Surrogate-model predictions

compound & symmetry & system & method & result \\
\hline
diamond & - & In_C-Cu_i pair & surrogate HSE06 & binding energy, neutral complex from neutral partners 3.83 eV \\
alpha-Al2O3 & R-3c & C_O-Fe_Al pair & ML-HSE06 & binding energy associated with C_O(-1) + Fe_Al(-1) → C_O–Fe_Al(-2) 0.2 eV \\
3C-SiC & - & complex of a single C atom replacing Si and an interstitial F atom at nearest-neighbour separation & estimated HSE06 & binding energy (positive if they attract) (Fermi level at the valence band's top) 1.24 eV \\
rutile SnO2 & - & nearest-neighbour configuration of a single Ca atom replacing Sn and Ge on the Sn sublattice & ML-predicted HSE06 & binding energy (positive if they attract) (Ca_Sn(0) + Ge_Sn(0) → Ca_Sn–Ge_Sn(0)) 0.61 eV \\
In0.5Ga0.5As, with In and Ga in alternate (001) planes (the real alloy is mostly random) & - & nearest-neighbor pair of a Li_In substitution and B in place of one Ga atom & estimated HSE06 & complex binding energy, B_Ga(0) + Li_In(0) → B_Ga–Li_In(0) 0.05 eV \\
m-HfO2 & - & complex of Re in place of one Hf atom and an extra, interstitial Cu atom & estimated HSE06 & binding energy of the pair in charge state +1 0.54 eV \\
wurtzite zinc oxide & P63mc & complex of a substitutional F impurity at the O site and a vanadium interstitial & ML-estimated DFT-HSE06 & Eb (EF at the VBM, positive if bound) -1.48 eV \\
zinc-blende BN & - & defect pair of a sodium interstitial defect and a vanadium interstitial defect & estimated hybrid DFT (HSE06) & binding energy (positive if they attract) (Na_i(+1) + vanadium_i(0) → Na_i–vanadium_i(+1)) 0.95 eV \\
β-Ga2O3 & - & Ag in place of one Ga atom next to As on the Ga site & estimated HSE06 & binding energy with the Fermi level at the conduction band's bottom 0.3 eV \\
bixbyite In2O3 & - & complex of W on the In site and interstitial K & ML-estimated HSE06 & energy gain upon W_In(+3) + K_i(+1) + 2 e⁻ → W_In–K_i(+2) -0.58 eV \\
Si-I & - & Au on Si's site next to interstitial Ni & ML-HSE06 & binding energy for all-neutral constituents 0.64 eV \\
2H-MoS2 & P63/mmc & one Fe atom in place of a host Mo atom paired with the Fe_Mo substitutional defect at nearest-neighbour distance & ML-estimated HSE06 & charge-neutral pair binding energy -0.02 eV \\